| Formula | Space group | System | Method | Remark | Result |
|---|---|---|---|---|---|
| SrSnO3/YScO3 on LaScO3(001) | - | - | an ML model of a dielectric-dependent hybrid with spin–orbit coupling | this method failed a lab check | Ec(YScO3) - Ec(SrSnO3) 2.91 eV |
| Li5SbTe | P-1, triclinic | - | ML-r²SCAN+rVV10 | - | shear modulus 21.3 GPa |
| (120)-oriented LiCsP2O6 surface | Fdd2, orthorhombic | - | ML-r2SCAN meta-GGA | - | ionisation energy 6.48 eV |
| bilayer Bi2S3 | - | - | ML-r²SCAN+rVV10 | this method failed a lab check | separation energy per unit area 0.271 J/m^2 |
| Sc7ZrIr16Fe8 | Fm-3m | - | ML-r2SCAN meta-GGA | - | shear modulus 90 GPa |
| amorphous C60Si32H8 at 2.014 g/cm³ | - | - | ML-r²SCAN+rVV10 | a learned potential made the glass | E 137 GPa |
| Mn2Ca3O6 | I4/mmm, tetragonal | - | ML-r²SCAN+U | - | bulk modulus K 133 GPa |
| YGe2N3 | P6322 | Si on N's site | ML-r²SCAN with HSE06 band edges | further charges may be stable | (+/0) level relative to the valence band maximum 0.90 eV |
| (10-11)-oriented magnesium hafnate surface | R-3, rhombohedral | from the bulk band edges | ML-r2SCAN meta-GGA | - | ionisation energy 7.50 eV |
| glassy Ge0.11Sb0.15Te0.56Se0.18 | - | - | ML-r²SCAN with HSE06's shift | a learned potential made the glass; this method failed a lab check | estimated Tauc-plot optical bandgap 0.74 eV |
| (011)-oriented thenardite-type cadmium orthosilicate surface | - | from the bulk band edges | ML-HSE06 hybrid DFT | - | ionisation energy 6.71 eV |
| Cs2Al2Si3O10 | Fdd2 | - | ML-r²SCAN, without spin-orbit coupling, averaged at 300 K, over all directions | - | average hole effective mass 10.9 mₑ |